Formula & Theory & Remark & Result \\
\hline
BaZnO$_2$(01-12) (P3$_1$21) deposited on LaFeO$_3$(001) (Pnma), fit 2 & ML-r²SCAN+rVV10 with HSE06 band edges & - & valence-band offset (BaZnO$_2$ minus LaFeO$_3$) -0.3 eV \\
I4/mmm Cs2HgO2(110) on P-1 HfZrO4(001) [baddeleyite (001)] & ML-r²SCAN+rVV10 with HSE06 band edges & - & valence-band offset (Cs$_2$HgO$_2$ minus HfZrO$_4$) 0.5 eV \\
Pm-3m KZnF3(100) on P-3m1 CaI2(0001) & ML-r²SCAN+rVV10 with HSE06 band edges & - & valence-band offset (KZnF$_3$ minus CaI$_2$) -1.0 eV \\
SrBi$_2$O$_4$(100) (C2/m) deposited on GaN(110) (F-43m), fit 2 & ML-r²SCAN+rVV10 with HSE06 band edges & - & valence-band offset (SrBi$_2$O$_4$ minus GaN) -0.7 eV \\
P63/mmc BaAgP(0001) on P63/mmc InTe2(0001) & ML-r²SCAN+rVV10 with HSE06 band edges & - & valence-band offset (BaAgP minus InTe$_2$) 0.6 eV \\
Ba$_2$BiSbO$_6$(01-12) (R-3) deposited on GaP(100) (F-43m) & ML-r²SCAN+rVV10 with HSE06 band edges & - & valence-band offset (Ba$_2$BiSbO$_6$ minus GaP) -0.8 eV \\
Cu$_2$SiSe$_3$(010) (Cc) deposited on SrN$_6$(011) (Fddd) & ML-r²SCAN+rVV10 with HSE06 band edges & - & valence-band offset (Cu$_2$SiSe$_3$ minus SrN$_6$) 2.7 eV \\
InGaP$_2$(100) (P-4m2) [zincblende (110)] deposited on ZnGa$_2$O$_4$(110) (Fd-3m) & ML-r²SCAN+rVV10 with HSE06 band edges & - & valence-band offset (InGaP$_2$ minus ZnGa$_2$O$_4$) 2.8 eV \\
KHoS$_2$(10-14) (R-3m) deposited on K$_2$HgO$_2$(001) (I4/mmm), fit 2 & ML-r²SCAN+rVV10 with HSE06 band edges & 4f levels left out & valence-band offset (KHoS$_2$ minus K$_2$HgO$_2$) 1.2 eV \\
TiO$_2$(112) (I4$_1$/amd) deposited on Al$_2$TiO$_5$(010) (Cmcm) & ML-r²SCAN+rVV10 with HSE06 band edges & - & valence-band offset (TiO$_2$ minus Al$_2$TiO$_5$) 0.2 eV \\
LaOF(101) (P4/nmm) deposited on SnO$_2$(100) (P4$_2$/mnm) & ML-r²SCAN+rVV10 with HSE06 band edges & - & valence-band offset (LaOF minus SnO$_2$) 0.8 eV \\
SiS$_2$(010) (Ibam) deposited on BaAu$_2$P$_4$(001) (Fddd), fit 2 & ML-r²SCAN+rVV10 with HSE06 band edges & - & valence-band offset (SiS$_2$ minus BaAu$_2$P$_4$) -2.1 eV \\